A fitted model's guesses for possibly hypothetical materials (not simulated directly):

Sc-Ir-Ag compound Sc2IrAg (P2_1/m, monoclinic)
functional: ML-r2SCAN meta-GGA
plasma energy: 3.65 eV

Al2ZrN3 (Immm)
functional: ML-r2SCAN meta-GGA
plasma energy: 4.84 eV

zinc arsenide ZnAs4 (P2_1/c, monoclinic)
functional: ML-r2SCAN meta-GGA
plasma energy: 0.72 eV

ordered K1.5Na0.5Sc3Zn (Cmmm, orthorhombic)
functional: ML-r2SCAN, from the Fermi surface
average Drude plasma frequency: 1.73 eV

Sc10Zr3Te3 (P-62m)
functional: ML-r2SCAN meta-GGA
plasma energy: 1.66 eV

Ca10Ta3Mn18Cu6Ag2 (P-3m1)
functional: ML-r2SCAN meta-GGA
plasma energy: 1.69 eV

NaCl-type HoAs
functional: ML-r2SCAN+rVV10
plasma energy: 2.06 eV

palladium tin antimonide Pd2SnSb (Pmma, orthorhombic)
functional: ML-r2SCAN meta-GGA
plasma energy: 6.10 eV